Calculated results with some random noise added

Formula	Symmetry	System	Functional	Remark	Result
monoclinic HfO2	P21/c	Si on Hf's site next to Ti on Hf's site	approximate HSE06	Si_Hf–Ti_Hf(-4) may not be converged; some electrons of Si_Hf(-2) may be the host's own	binding energy of the complex (Si_Hf (q = -2) + Ti_Hf (q = -2) ⇌ (Si_Hf-Ti_Hf) (q = -4), > 0 is attractive) -0.29 eV
rhombohedral LaAlO3	R-3c	Ca on La's site next to Ca on La's site	approximate HSE06	-	(0/1-) acceptor level below the conduction band 5.3 eV
gallium mononitride	-	B_Ga–In_Ga complex	approximate HSE06	-	binding energy of the complex (neutral pair from neutral constituents, > 0 is attractive) -0.1 eV
corundum aluminum(III) oxide	R-3c	Pt_i diffusion, charge state 0	approximate r²SCAN	r2SCAN's barrier changed by +0.32 eV from the smaller supercell to the larger, so it may not be converged in the cell's size	3D migration barrier 1.46 eV
hafnium zirconate	Pc	C_O–Sr_Hf complex, an ordered alloy	approximate HSE06	C_O–Sr_Hf(+4) may not be converged; the host may rearrange around C_O(+6); C_O(+6) may not be converged	binding energy of the complex (C_O (q = +6) + Sr_Hf (q = -2) ⇌ (C_O-Sr_Hf) (q = +4), > 0 is attractive) 2.09 eV
alpha-quartz germanium(IV) oxide	-	Y_Ge–Y_Ge complex	approximate HSE06	Y_Ge can rearrange into a lower defect	binding energy of the complex (Fermi level in the middle of the gap, > 0 is attractive) 1.2 eV
4H-SiC	P63mc	Cl on C's site	approximate HSE06	-	(1+/0) donor level above the valence band 2.57 eV
rutile tin(IV) oxide	-	Ta_Sn–H_i complex	approximate HSE06	-	binding energy of the complex (Ta_Sn (q = +1) + H_i (q = +1) ⇌ (Ta_Sn-H_i) (q = +2), > 0 is attractive) -0.43 eV